Output of a DFT surrogate for known or invented materials (not calculations)

Crystal, Space group, System, Theory, Remark, Result
KCeSe₄, "P4/nbm, no. 125", -, ML-HSE06, -, predicted bandgap energy 1.82 eV
ordered W₀.₇₅Mo₀.₂₅Se₂, "P-6m2, no. 187", -, ML-r²SCAN+rVV10, -, αV/3 at 300 K 7.6 ppm/K
Ba₂ThZrO₆, "C2/m, no. 12", -, ML-HSE06, -, predicted bandgap energy 5.33 eV
"amorphous GeO2–Al2O3–TiO2 (88.8 mol% GeO2, 7 mol% Al2O3, 4.3 mol% TiO2)", -, -, ML-r2SCAN, a learned potential made the glass, predicted bandgap energy with band tails included 3.66 eV
Ba₂SrTeO₆, "Fm-3m, no. 225", (111) face, ML-r2SCAN, -, surface energy 1.17 J/m^2
junction between Ga₀.₃₁₂₅Al₀.₆₈₇₅N and Ga₀.₇₅In₀.₂₅N on GaN(0001), -, -, ML-HSE06 + spin-orbit coupling, this method failed a lab check, barrier height for electrons going from Al₀.₆₈₇₅Ga₀.₃₁₂₅N to In₀.₂₅Ga₀.₇₅N -1.47 eV
Ti-terminated Ti₂AlN(0001) (211 MAX structure) covered by CuPd(110), -, -, ML-r²SCAN+rVV10, this method failed a lab check, interface separation energy 5.04 J/m^2
Pa-3 PdAs2(100) on Fm-3m MgS(100), -, -, ML-r²SCAN+rVV10 with HSE06 band edges, this method failed a lab check, n-type barrier height 2.43 eV
YLa₃O₆, "P2₁/m, no. 11", -, ML-DD-RSH-CAM with spin-orbit coupling, -, predicted bandgap energy 5.47 eV
Pnma CaMnO3(010) on R-3 CaPdF6(01-12), -, -, ML-r²SCAN+rVV10 with HSE06 band edges, -, barrier height for holes going from CaMnO₃ to CaPdF₆ 1.62 eV
junction between Ge₀.₁₈₇₅Si₀.₈₁₂₅ and ZnTe₀.₅S₀.₅ on Ge(001), -, -, ML-HSE06 + spin-orbit coupling, this method failed a lab check, barrier height for holes going from Si₀.₈₁₂₅Ge₀.₁₈₇₅ to ZnS₀.₅Te₀.₅ 0.44 eV
Pd₅AgMg, "P4/mmm, no. 123", -, ML-r2SCAN, -, incompressibility 142 GPa
Zr-terminated strontium zirconate (101) (orthorhombic perovskite structure) covered by lead(111), -, -, ML-r²SCAN+rVV10 with HSE06 band edges, -, n-type barrier height 1.97 eV
amorphous Se₇₁Si₁₀Te₁₉, -, -, ML-r²SCAN+D3, a learned potential made the glass, ΔE_form -0.04 eV per atom
amorphous Ga₁₂Ge₄₉S₃₉, -, -, ML-r²SCAN+rVV10, a learned potential made the glass, density 4.10 g cm⁻³
amorphous Si85N15 at 2.335 g/cm³, -, -, ML-r²SCAN+rVV10, a learned potential made the glass, per-atom formation energy 0.00 eV per atom